Estimated by a model fitted to DFT

estimated r2SCAN gives Si interstitial in charge state 0 in CaF2 (Fm-3m) (fluorite-type) an activation energy for migration of 0.85 eV.

ML-estimated r2SCAN gives Zn_Si bound to a nearest-neighbour Si vacancy [+2] in SiC (F-43m) (3C) an energy barrier for diffusion (excluding formation) of 4.69 eV.

ML-estimated r2SCAN gives the -1 state of As_C bound to a nearest-neighbour C vacancy in C (Fd-3m) (diamond-cubic) a migration barrier of 8.43 eV.

ML-HSE06 gives the +3 state of As_Te + V_Te complex in ZnTe (zinc-blende) a rate-limiting migration barrier of 1.36 eV.

ML-estimated r2SCAN predicts that the interstitial Pd atom in the 0 charge state in Ga2O3 (β-phase) has a migration barrier of 0.31 eV.

ML-predicted r2SCAN predicts that germanium migration by the interstitial mechanism in ZnS (F-43m) (zinc-blende, charge +1) has a migration barrier of 0.67 eV.

ML-predicted r2SCAN gives interstitial Te carrying total charge +2 in AlN (P63mc) (wurtzite) a kinetic barrier to long-range diffusion of 1.55 eV.

ML-predicted r2SCAN predicts that interstitially diffusing B, q = +1 in Y2O3 (bixbyite) has a diffusion barrier of 1.5 eV.